Machine-learning estimates, not calculations

According to surrogate HSE06, the nearest-neighbour pair of substitutional N on the Si site and substitutional S on the C site in 4H-SiC [P63mc] has a pair binding energy at total charge +2 of 1.25 eV.
At the ML-estimated HSE06 level, a nearest-neighbor pair of a Lu atom occupying a Zr site and Fe in place of one Zr atom in monoclinic ZrO2 shows a binding energy (positive if they attract) (Fe_Zr(+1) + Lu_Zr(-1) → Fe_Zr–Lu_Zr(0)) of 0.37 eV.
According to ML-HSE06, a vacant Ga site next to an O_i interstitial in α-GaN has a binding energy at E_F = mid-gap of 2.24 eV.
According to surrogate HSE06, Na at an interstitial site next to P on the O sublattice in bixbyite In2O3 [Ia-3] has a binding energy (positive if they attract) (between neutral defects) of 1.08 eV.
According to estimated HSE06, Si on Al's site next to Zn on Al's site in wurtzite AlN has a neutral complex dissociation energy of 5.34 eV.
At the estimated HSE06 level, substitutional S on the O sublattice next to a F atom at an interstitial site in rock-salt MgO shows a pair binding energy (S_O(+1) + F_i(+1) → S_O–F_i(+2)) of 2.49 eV.
At the ML-HSE06 level, interstitial Li next to interstitial Li in m-HfO2 shows an energy released by the reaction Li_i(+1) + Li_i(+1) → Li_i–Li_i(+2) of -0.1 eV.
According to ML-HSE06, a nearest-neighbor pair of a W atom occupying a Ga site and Ba substituting for Ga in β-Ga2O3 has an energy released by the reaction Ba_Ga(-1) + W_Ga(+1) → Ba_Ga–W_Ga(0) of 0.49 eV.
At the ML-predicted HSE06 level, the nearest-neighbour configuration of Sc on the Zn sublattice and substitutional Sc on the Ga site in InGaZnO4 [P2/m] (an ordered alloy) shows a binding energy at E_F = the valence band's top of 0.11 eV.
According to ML-predicted HSE06, Al occupying one Zn site and Hf occupying one Zn site side by side in wurtzite ZnO has a E_B (neutral) of -0.87 eV.
According to ML-HSE06, substitutional In on the Sn sublattice next to a Mg atom occupying a Sn site in rutile SnO2 has a binding energy (positive if they attract) (between neutral defects) of 1.04 eV.
According to ML-HSE06, Sn in place of one C atom paired with an extra, interstitial Co atom in C [Fd-3m] has a binding energy (positive if they attract) (between neutral defects) of 0.3 eV.